Estimates, from a fitted model

For each compound: ML-estimated bulk modulus B [GPa]; ML-estimated highest phonon frequency [cm⁻¹]; ML-estimated volume per atom [Å^3]; ML-estimated coefficient of thermal conductivity [W/m·K]; ML-estimated melting temperature [K]
Ta7GdCaTe20 = 41.9, 229, 28.8, 0.95, 1391
Fe2.925Ca0.081Mg0.0173Cu0.0518Al1.9Si3O12 (space group Ia-3d) = 178, 1025, 9.58, 4.55, 1735
HgRh2Se4 = 93, 259, 21.1, 2.04, 1304
LiHCl2 = 16.8, 1500, 17.96, 1.75, 369
Co2MnS4 = 97, 387, 15.87, 4.28, 1375
V0.97Sb1.8Bi0.2 = 86, 260, 20.9, 2.50, 1230
tetragonal Lu0.3Tb0.7VO4 (space group #141) = 132, 899, 13.40, 6.9, 2015
monoclinic LiNa3Rh2O6 (space group #12) = 90, 608, 10.64, 3.12, 1185